These calculated values have been blurred a little, so none is exact

We ran approximate HSE06 on As on Si's site next to Mg on Si's site in alpha-quartz SiO2 (P3221) and found that its ε(1-/0) − E_v is 1.9 eV.
We ran approximate HSE06 on C on O's site next to a vacancy of O in monoclinic HfO2 (P21/c) and found that its association energy (energy cost of separating the pair) for (C_O-v_O)[4+] formed from C_O[2+] + v_O[2+] is -0.07 eV.
When a defect pair of a hafnium dopant on an aluminum site and a hydrogen interstitial in alpha-aluminum oxide is calculated with approximate HSE06, the association energy (energy cost of separating the pair) for p-type limit, E_F = E_v is -0.09 eV.
When a defect pair of a carbon dopant on a nitrogen site and a fluorine dopant on a nitrogen site in gallium nitride is calculated with approximate HSE06, the ε(1-/1+) − E_v is 3.1 eV.